Estimates, from a fitted model

ML-estimated E_g [eV]:
AgSb(PSe3)2: 1.67
HgHI: 3.21
Nd3PS5Br2: 2.69
Fe2GeO5: 2.40
LiIn2AuSe4 [I-42d, tetragonal]: 1.26
K1.88Rb0.12Re3S6: 0.90
Na1.2K0.8Te: 2.43
RbAgS: 2.07
cesium hafnium bromide [Fm-3m, cubic]: 4.22
Mo0.976Nb0.024O2: 1.12
Nb2SnTe4: 0.17
K2MnH9: 3.54
Cs3AgPbO4: 1.89
Zn0.951Cu0.0141S0.92Se0.08: 3.29
Li2EuSbTe4: 0.90
CaB2H6O7: 6.99